Surrogate-model predictions for materials that may not exist (not calculations):

β-AlIn0.5Ga0.5O3/β-Al0.75Ga1.25O3 on β-Ga2O3(−201) / an ML model of a dielectric-dependent hybrid + SOC (remark: this method failed a lab check) / valence-band edge of β-AlIn₀.₅Ga₀.₅O₃ above that of β-Al₀.₇₅Ga₁.₂₅O₃: 0.3 eV
β-Ga₁.₅In₀.₅O₃/β-In₀.₂₅Al₀.₇₅GaO₃ interface on a (2̄01) β-Al₀.₇₅Ga₁.₂₅O₃ substrate / an ML model of a dielectric-dependent hybrid + SOC (remark: this method failed a lab check) / valence-band edge of β-In₀.₅Ga₁.₅O₃ above that of β-Al₀.₇₅In₀.₂₅GaO₃: 0.3 eV
Sr₀.₅Ba₀.₅TiO₃/Ag₀.₅K₀.₅TaO₃ interface on a (001) SrZr₀.₇₅Sn₀.₂₅O₃ substrate / an ML model of a dielectric-dependent hybrid + SOC (remark: this method failed a lab check) / valence-band edge of Ba₀.₅Sr₀.₅TiO₃ above that of K₀.₅Ag₀.₅TaO₃: 0.2 eV
β-In₀.₅Al₀.₅GaO₃/β-AlGa₀.₇₅In₀.₂₅O₃ interface on a (001) β-Al₀.₇₅In₀.₂₅GaO₃ substrate / an ML model of a dielectric-dependent hybrid + SOC (remark: this method failed a lab check) / valence-band edge of β-Al₀.₅In₀.₅GaO₃ above that of β-AlIn₀.₂₅Ga₀.₇₅O₃: 0.4 eV
β-Ga₂O₃/β-Lu₀.₇₅Al₁.₂₅O₃ interface on a (001) β-Al₁.₅In₀.₅O₃ substrate / an ML model of a dielectric-dependent hybrid + SOC (remark: this method failed a lab check) / valence-band edge of β-Ga₂O₃ above that of β-Al₁.₂₅Lu₀.₇₅O₃: -0.1 eV
β-Al₀.₇₅In₀.₅Ga₀.₇₅O₃/β-Sc₀.₂₅Lu₀.₂₅Ga₁.₅S₃ interface on a (010) β-Ga₂O₃ substrate / an ML model of a dielectric-dependent hybrid + SOC (remark: this method failed a lab check) / valence-band edge of β-Al₀.₇₅In₀.₅Ga₀.₇₅O₃ above that of β-Sc₀.₂₅Lu₀.₂₅Ga₁.₅S₃: -0.1 eV
SrTiO₃/CaSn₀.₇₅Hf₀.₂₅O₃ interface on a (001) SrTiO₃ substrate / an ML model of a dielectric-dependent hybrid + SOC (remark: this method failed a lab check) / valence-band edge of SrTiO₃ above that of CaHf₀.₂₅Sn₀.₇₅O₃: 1.0 eV
SrZrO3/La0.5Y0.5Al0.5Lu0.5O3 on SrZr0.25Sn0.75O3(001) / an ML model of a dielectric-dependent hybrid + SOC (remark: this method failed a lab check) / valence-band edge of SrZrO₃ above that of La₀.₅Y₀.₅Al₀.₅Lu₀.₅O₃: -0.8 eV
Y0.5Bi0.5Sc0.75Lu0.25O3/NaSbO3 on GdLuO3(001) / an ML model of a dielectric-dependent hybrid + SOC (remark: this method failed a lab check) / valence-band edge of Y₀.₅Bi₀.₅Sc₀.₇₅Lu₀.₂₅O₃ above that of NaSbO₃: 1.4 eV
LaInO₃/CaSnO₃ interface on a (001) Ba₀.₅Sr₀.₅Zr₀.₇₅Hf₀.₂₅O₃ substrate / an ML model of a dielectric-dependent hybrid + SOC (remark: this method failed a lab check) / valence-band edge of LaInO₃ above that of CaSnO₃: 0.8 eV
β-Al1.25In0.5Ga0.25O3/β-Al1.5Ga0.5O3 on β-Al0.5In0.5GaO3(−201) / an ML model of a dielectric-dependent hybrid + SOC (remark: this method failed a lab check) / valence-band edge of β-Al₁.₂₅In₀.₅Ga₀.₂₅O₃ above that of β-Al₁.₅Ga₀.₅O₃: 0.3 eV
β-Ga₀.₅Al₁.₅O₃/β-AlGa₀.₅In₀.₅O₃ interface on a (010) β-Al₀.₇₅In₀.₅Ga₀.₇₅O₃ substrate / an ML model of a dielectric-dependent hybrid + SOC (remark: this method failed a lab check) / valence-band edge of β-Al₁.₅Ga₀.₅O₃ above that of β-AlIn₀.₅Ga₀.₅O₃: 0.0 eV
Ca₀.₅Ba₀.₅TiO₃/BaSnO₃ interface on a (001) SrZr₀.₂₅Ti₀.₇₅O₃ substrate / an ML model of a dielectric-dependent hybrid + SOC (remark: this method failed a lab check) / valence-band edge of Ba₀.₅Ca₀.₅TiO₃ above that of BaSnO₃: 0.8 eV
NaSbO₃/Ag₀.₅K₀.₅SbO₃ interface on a (001) LSAT substrate / an ML model of a dielectric-dependent hybrid + SOC (remark: this method failed a lab check) / valence-band edge of NaSbO₃ above that of K₀.₅Ag₀.₅SbO₃: -1.4 eV
β-AlGaO₃/β-Al₀.₅In₀.₂₅Ga₁.₂₅O₃ interface on a (001) β-Al₀.₅In₀.₂₅Ga₁.₂₅O₃ substrate / an ML model of a dielectric-dependent hybrid + SOC (remark: this method failed a lab check) / valence-band edge of β-AlGaO₃ above that of β-Al₀.₅In₀.₂₅Ga₁.₂₅O₃: -0.2 eV
NaSbO₃/LaSc₀.₅Ga₀.₅O₃ interface on a (001) GdScO₃ substrate / an ML model of a dielectric-dependent hybrid + SOC (remark: this method failed a lab check) / valence-band edge of NaSbO₃ above that of LaGa₀.₅Sc₀.₅O₃: -0.7 eV